Estimates for ideal, clean interfaces

According to surrogate r2SCAN+rVV10, the Nb5Si3(101)/In(101) interface has a work of separation of 2.49 J/m².
According to surrogate r2SCAN+rVV10, the CuPN2(101)/Sr2TiO4(001) interface has a work of separation of 1.5 J/m².
According to surrogate r2SCAN+rVV10, the Cu6Sn5(001)/TaAs2(20-1) interface has a work of separation of 1.74 J/m².
According to surrogate r2SCAN+rVV10, the RuAl(110)/MgI2(0001) interface (remark: this method failed a lab check: work of separation) has a work of separation of 0.37 J/m².
According to surrogate r2SCAN+rVV10, the Ti8C5(01-12)/V3B4(001) interface has a work of separation of 6.03 J/m².
According to surrogate r2SCAN+rVV10, the PtAl(110)/Ba3MgNb2O9(11-20) interface (remark: this method failed a lab check: work of separation) has a work of separation of 1.56 J/m².
At the surrogate r2SCAN+rVV10 level, the LuMg(100)/Pt2B(0001) interface shows a work of separation of 4.37 J/m².
At the surrogate r2SCAN+rVV10 level, Ca(111)/NaF(001) (remark: this method failed a lab check: a work of adhesion's change between two substrates) shows a work of separation of 0.36 J/m².
At the surrogate r2SCAN+rVV10 level, P63/mmc Dy(0001) on P-3m1 CaZn2As2(10-11) (remark: this method failed a lab check: work of separation) shows a work of separation of 1.68 J/m².
At the surrogate r2SCAN+rVV10 level, the YAg(110)/Pb(111) interface shows a work of separation of 1.65 J/m².
According to surrogate r2SCAN+rVV10, the FeNi(101)/Cu(100) interface has a work of separation of 3.62 J/m².
According to surrogate r2SCAN+rVV10, CuPd(110)/TiSi(210) (remark: this method has passed no lab check, and failed one on pairs that react) has a work of separation of 3.69 J/m².
At the surrogate r2SCAN+rVV10 level, the SrCaGe(001)/CaBr2(100) interface shows a work of separation of 0.55 J/m².
According to surrogate r2SCAN+rVV10, the IrSi(101)/CoAl(110) interface has a work of separation of 3.84 J/m².
At the surrogate r2SCAN+rVV10 level, the Mg(10-10)/LaGa2(10-11) interface shows a work of separation of 1.5 J/m².
According to surrogate r2SCAN+rVV10, P21/m ZrTe3(001) on Fm-3m Na2Se(111) (remark: this method failed a lab check: work of separation) has a work of separation of 0.28 J/m².
At the surrogate r2SCAN+rVV10 level, the SrTl(100)/IrO2(100) interface shows a work of separation of 3.46 J/m².
At the surrogate r2SCAN+rVV10 level, the Nb3Ge(111)/PdHg(110) interface shows a work of separation of 2.82 J/m².
According to surrogate r2SCAN+rVV10, the Nb3Au(110)/Pd2Si(10-10) interface has a work of separation of 4.15 J/m².
According to surrogate r2SCAN+rVV10, the BaMoO3(100)/Ge(111) interface (remark: this method failed a lab check: work of separation) has a work of separation of 1.52 J/m².
At the surrogate r2SCAN+rVV10 level, the trigonal SiO2(10-10)/Ba2PbO4(110) interface shows a work of separation of 3.2 J/m².
According to surrogate r2SCAN+rVV10, the ScS(100)/YCrO3(100) interface (remark: this method failed a lab check: work of separation) has a work of separation of 1.36 J/m².
At the surrogate r2SCAN+rVV10 level, Fm-3m Pb(111) on I4/mmm TiH2(101) shows a work of separation of 1.12 J/m².
According to surrogate r2SCAN+rVV10, the AgAlTe2(110)/WSe2(0001) interface has a work of separation of 0.21 J/m².